Estimates for ideal, clean interfaces

Fddd Ag2SO4(001) on Immm CsS(010) by ML-r²SCAN+rVV10 => work of separation 0.7 J m⁻²
P6322 Ni3N(0001) on P63/mmc SrAgP(0001) by ML-r²SCAN+rVV10 (remark: this method failed a lab check: work of separation) => work of separation 2.5 J m⁻²
Hf(0001)/PdCoO2(01−12) by ML-r²SCAN+rVV10 (remark: this method has passed no lab check, and failed one on pairs that react) => work of separation 4.3 J m⁻²
I4_1/amd Sn(110)/P6_322 Ni3N(11-21) junction by ML-r²SCAN+rVV10 => work of separation 2.7 J m⁻²
P4/mmm TiAlN2(001) [rock salt (100)] on I41md NbAs(103) by ML-r²SCAN+rVV10 => work of separation 2.1 J m⁻²
Fm-3m Ni(100)/P2_1/m Nb2Se3(10-1) junction by ML-r²SCAN+rVV10 => work of separation 1.9 J m⁻²